| Compound | Functional | Remark | Ideal work of separation [J/m2] |
|---|---|---|---|
| TaSb$_{2}$(20$\bar{1}$) (C2/m) on a Sb$_{2}$S$_{3}$(100) (Pnma) substrate | ML-r2SCAN+rVV10 | this method failed a lab check | 0.39 |
| NbN(100) (Fm$\bar{3}$m) on a GdTaO$_{4}$(001) (P2/c) substrate | ML-r2SCAN+rVV10 | this method failed a lab check | 1.56 |
| Ta$_{2}$AlC(0001) (P6$_{3}$/mmc) on a SiGe(110) (F$\bar{4}$3m) substrate | ML-r2SCAN+rVV10 | this method failed a lab check | 3.90 |
| MoN(10$\bar{1}$0) (P6$_{3}$mc) on a ZrSiSe(001) (P4/nmm) substrate | ML-r2SCAN+rVV10 | this method failed a lab check | 1.02 |
| Fm-3m Xe(110) on Fd-3m TiW(110) [bcc (110)], fit 2 | ML-r2SCAN+rVV10 | this method failed a lab check | 0.31 |
| Sr$_{3}$SnO(111) (Pm$\bar{3}$m) on a KNdTe$_{2}$(0001) (R$\bar{3}$m) substrate | ML-r2SCAN+rVV10 | this method failed a lab check | 0.45 |
| I4/mcm SrS2(100) on F-43m InP(110) | ML-r2SCAN+rVV10 | this method failed a lab check | 0.91 |
| P-3m1 Cs2PtC2(10-10) on F-43m SiC(110) | ML-r2SCAN+rVV10 | this method failed a lab check | 0.48 |
| Li(111) (Im$\bar{3}$m) on a SnTe(110) (Fm$\bar{3}$m) substrate | ML-r2SCAN+rVV10 | this method failed a lab check | 1.37 |
| Pm-3m YB6(110) on I4/mcm CuAl2(101) | ML-r2SCAN+rVV10 | this method failed a lab check | 2.47 |
| Ba$_{2}$ZnBi$_{2}$(010) (Ibam) on a CsAu(110) (Pm$\bar{3}$m) substrate | ML-r2SCAN+rVV10 | this method failed a lab check | 0.55 |
| Ra(110) (Im$\bar{3}$m) on an InBO$_{3}$(10$\bar{1}$1) (R$\bar{3}$c) substrate | ML-r2SCAN+rVV10 | this method failed a lab check | 2.05 |